Sc3RuSi3 (Pnma), neutral Ru vacancy, Ru-rich by ML-r²SCAN => defect formation enthalpy ΔHf 2.94 eV